# Properties predicted by machine learning for possibly hypothetical materials (not simulated directly)

Sr3Cd2P2Se2 [R-3m, No. 166]; ML-HSE06; estimated band gap Eg 1.91 eV
LaBe2SbO6 [R3, No. 146]; ML-HSE06; estimated band gap Eg 5.44 eV
Al2ScO4F [P4/mmm, No. 123]; ML-HSE06; estimated band gap Eg 5.58 eV
AgBiCu15Ga8Si7Te32 [P1, No. 1]; ML-HSEsol; estimated band gap Eg 0.13 eV
NaMg2(SeO3)2(OH) [Pnma, No. 62]; ML-HSE06; estimated band gap Eg 6.19 eV
SrHfV2SiO7 [Pm, No. 6]; ML-HSE06; estimated band gap Eg 2.71 eV
KZnGeAs2 [P2/m, No. 10]; ML-HSE06; estimated band gap Eg 1.13 eV
lithium digermanate (Li2Ge2O5) [Imm2, No. 44]; ML-HSE06; estimated band gap Eg 4.53 eV
CrSbTe3 [R3m, No. 160]; ML-HSE06; estimated band gap Eg 0.14 eV
Ag2Mg3SiSe6 [Cc, No. 9]; ML-HSE06; estimated band gap Eg 2.38 eV
Zn2SiS4 [I-42m, No. 121]; ML-HSE06; estimated band gap Eg 4.09 eV
Cs3Si3P4H5O20 [C2/c, No. 15]; ML-HSE06; estimated band gap Eg 7.17 eV